Calculated results with some random noise added

Q: What does approximate DFT-HSE06 give for the Ti–Si complex (Ti_{Hf}–Si_{Hf}) in hafnon (HfSiO₄)?
A: The E(0/−) - E_VBM is 3.25 eV.

Task: estimate the approximate DFT-HSE06 result for the Zr–C complex (Zr_{Al}–C_{O}) in α-Al₂O₃ (remark: C_O–Zr_Al(-2) is lower with its parts further apart; C_O–Zr_Al(-2) has rearranged away from the named sites; the host may rearrange around C_O–Zr_Al(-2)).
Answer: E(−/2−) - E_VBM 7.6 eV

Task: estimate the approximate DFT-HSE06 result for the Ta–Sr complex (Ta_{Hf}–Sr_{Hf}) in o-HfO₂ (Pca2₁, no. 29) (remark: some electrons of Sr_Hf–Ta_Hf(-6) may be the host's own; Sr_Hf–Ta_Hf(-6) may not be converged; Sr_Hf–Ta_Hf(-7) may not be converged; some electrons of Sr_Hf–Ta_Hf(-7) may be the host's own).
Answer: E(6−/7−) - E_VBM 5.82 eV

Task: estimate the approximate DFT-HSE06 result for Al on Zr's site next to Ta on Hf's site in HfZrO4 (Pc) (an ordered alloy) (remark: some electrons of Al_Zr–Ta_Hf(-4) may be the host's own; some electrons of Al_Zr–Ta_Hf(-5) may be the host's own; Al_Zr–Ta_Hf(-5) may not be converged).
Answer: E(4−/5−) - E_VBM 5.55 eV

Q: What does approximate DFT-HSE06 give for the Ti–F complex (Ti_{Zr}–F_{O}) in baddeleyite (ZrO₂)?
A: The E(0/−) - E_VBM is 4.57 eV.

Q: What does approximate DFT-HSE06 give for the N–B complex (N_{C}–B_{C}) in 3C-SiC (F-43m, no. 216)?
A: The E(+/0) - E_VBM is 0.19 eV.

Q: What does approximate DFT-HSE06 give for the Sn–Ga complex (Sn_{Si}–Ga_{Si}) in α-quartz SiO₂ (remark: the host may rearrange around Ga_Si–Sn_Si(+1))?
A: The E(+/0) - E_VBM is 0.08 eV.

Task: estimate the approximate DFT-HSE06 result for the vacancy–B complex (V_{Ga}–B_{Ga}) in GaN (remark: B_Ga–v_Ga can rearrange into a lower defect).
Answer: E(+/0) - E_VBM 0.48 eV